According to ML-DFT-r2SCAN, O3Ag2In2 [Cmmm, No. 65] has an imaginary part of the interband dielectric function at 2 eV of 2.89.

At the ML-DFT-r2SCAN level, Mn4Cu3S8 [Pc, No. 7] shows an imaginary part of the interband dielectric function at 2 eV of 7.6.

According to ML-DFT-r2SCAN, Y5Rh4In [P4/mmm] has an imaginary part of the interband dielectric function at 2 eV of 10.7.

At the ML-DFT-r2SCAN level, Pt4GaAl3Sr2C2 [I4/mmm, No. 139] shows an imaginary part of the interband dielectric function at 2 eV of 14.1.

At the ML-DFT-r2SCAN level, Ba4Mg3Ge [P4/mmm, No. 123] shows an imaginary part of the interband dielectric function at 2 eV of 12.6.

At the ML-DFT-r2SCAN level, Pb2Zr5B8 [P-6m2, No. 187] shows an imaginary part of the interband dielectric function at 2 eV of 19.6.

According to ML-DFT-r2SCAN, ZnAu2MgCa [I-4m2, No. 119] has an imaginary part of the interband dielectric function at 2 eV of 9.4.

According to ML-DFT-r2SCAN, RhCoHfAg [P4mm, No. 99] has an imaginary part of the interband dielectric function at 2 eV of 21.0.

According to ML-DFT-r2SCAN, CaLaGa3 [P2] has an imaginary part of the interband dielectric function at 2 eV of 19.5.

According to ML-DFT-r2SCAN, Mn5Ti4Hf [P4/mmm, No. 123] has an imaginary part of the interband dielectric function at 2 eV of 11.9.

According to ML-DFT-r2SCAN, Zn6Pd3Ca2 [P-62m, No. 189] has an imaginary part of the interband dielectric function at 2 eV of 12.3.

At the ML-DFT-r2SCAN level, Au2Ga3Al [P-4m2] shows an imaginary part of the interband dielectric function at 2 eV of 13.4.

At the ML-DFT-r2SCAN level, Bi2AgCo [P-3m1, No. 164] shows an imaginary part of the interband dielectric function at 2 eV of 24.8.

At the ML-DFT-r2SCAN level, Pt2CaSr2 [P-31m, No. 162] shows an imaginary part of the interband dielectric function at 2 eV of 8.3.

According to ML-DFT-r2SCAN, Li3TiNi14Au6 [I-4m2] has an imaginary part of the interband dielectric function at 2 eV of 19.8.

According to ML-DFT-r2SCAN, Zn6Ni5Mg [I-4m2, No. 119] has an imaginary part of the interband dielectric function at 2 eV of 12.1.

At the ML-DFT-r2SCAN level, SrRh2Si2 [P4/nmm] shows an imaginary part of the interband dielectric function at 2 eV of 11.9.

According to ML-DFT-r2SCAN, Mg2As [P-3m1, No. 164] has an imaginary part of the interband dielectric function at 2 eV of 9.8.

At the ML-DFT-r2SCAN level, Pd5BaSi [P4/mmm, No. 123] shows an imaginary part of the interband dielectric function at 2 eV of 17.7.

According to ML-DFT-r2SCAN, Fe5Ni4Si18 [I4/mmm] has an imaginary part of the interband dielectric function at 2 eV of 11.0.

According to ML-DFT-r2SCAN, Al3Au2La [C2/m, No. 12] has an imaginary part of the interband dielectric function at 2 eV of 18.0.

According to ML-DFT-r2SCAN, Pd6CuFeZn2N6 [I-4m2, No. 119] has an imaginary part of the interband dielectric function at 2 eV of 14.6.

At the ML-r²SCAN+rVV10 level, HgAg3Sb13As [Pmm2, No. 25] shows an imaginary part of the interband dielectric function at 2 eV of 27.7.

According to ML-DFT-r2SCAN, ZnMg3Sr6 [P21/m, No. 11] has an imaginary part of the interband dielectric function at 2 eV of 6.9.

According to ML-DFT-r2SCAN, Mg6SrAs2 [P4/mmm, No. 123] has an imaginary part of the interband dielectric function at 2 eV of 20.6.

According to ML-DFT-r2SCAN, Zn2Nd [P21/m, No. 11] has an imaginary part of the interband dielectric function at 2 eV of 17.1.

At the ML-DFT-r2SCAN level, MoRhNbCa [P63/mmc, No. 194] shows an imaginary part of the interband dielectric function at 2 eV of 22.6.

At the ML-DFT-r2SCAN level, V5Nb3 [Immm, No. 71] shows an imaginary part of the interband dielectric function at 2 eV of 26.8.

At the ML-DFT-r2SCAN level, PbRh8Nb3Ba [Cmc21, No. 36] shows an imaginary part of the interband dielectric function at 2 eV of 31.7.

At the ML-DFT-r2SCAN level, HfAg4 [I4/m] shows an imaginary part of the interband dielectric function at 2 eV of 23.3.

According to ML-r²SCAN+rVV10, SbSe [Cmcm, No. 63] has an imaginary part of the interband dielectric function at 2 eV of 22.4.

According to ML-DFT-r2SCAN, AuV2C [R-3m, No. 166] has an imaginary part of the interband dielectric function at 2 eV of 25.5.